ML-r2SCAN+rVV10 with HSE06 band edges predicts that a bromine-on-selenium substitution in K3GePSe7 [P2_1] (remark: further charges may be stable) has a transition level above valence band (+1/0) of 1.13 eV.
ML-HSE06 hybrid DFT predicts that CaBi2O2F4 [I4mm] has a predicted band gap of 3.20 eV.
ML-r2SCAN meta-GGA predicts that a dilute Te impurity in lanthanum [P6_3/mmc] has a heat of solution from its element of -2.41 eV.
ML-r2SCAN meta-GGA predicts that AgBiS2 [I-42d] has a mean lattice thermal conductivity with one isotope of each element at 300 K by the Boltzmann equation in r2SCAN of 0.51 W/(m K).